- LuPd on a-SiO₂: ML-r²SCAN (remark: a learned potential made the glass; this method failed a lab check) EWF 3.48 eV
- (001) Li₄MnPdO₆ surface (space group P2₁/m), from the bulk band edges: ML-r²SCAN+U ionization potential (IP) 4.94 eV
- LaSc(PO₄)₂ (space group P-3): ML-r²SCAN bulk modulus B0 65 GPa
- (110) LiSm₄TaO₈ surface (space group Cmmm): ML-r²SCAN (remark: 4f levels left out) ionization potential (IP) 2.68 eV
- Sn5Ge4 (space group P-3m1): ML-r²SCAN free-carrier plasma frequency 3.04 eV
- ZrTe₂ (0001) on LaTaO₄ (100): ML-r²SCAN+rVV10 (remark: this method failed a lab check) work of separation W_sep 0.35 J m⁻²
- TaN (100)–WSSe monolayer (Se side down) interface: ML-r²SCAN+rVV10 Wad (unrelaxed) 1.01 J m⁻²
- glassy silicon-antimony-selenium (6 at.% Si, 16 at.% Sb and 78 at.% Se): ML-HSE06 (remark: a learned potential made the glass) estimated Eg (without band tails) 1.76 eV
- glassy Al₂₉Si₇.₃Ti₁.₉O₆₁.₈: ML-r²SCAN+rVV10 (remark: a learned potential made the glass) ΔE_form -3.15 eV per atom
- ordered Hf₀.₇₅Zr₀.₂₅S₂ (space group R-3m), H_S defect: ML-HSE06 (remark: further charges may be stable) E(+1/0) - E_VBM 1.63 eV
- PtPdAs4 (space group I422): ML-PBEsol shear modulus 48.4 GPa
- amorphous SiO₂/HfO₂ with a dipole layer of V oxide: ML-r²SCAN (remark: a learned potential made the glass; this method failed a lab check; the HfO2 is largely crystalline) change in threshold voltage -0.233 V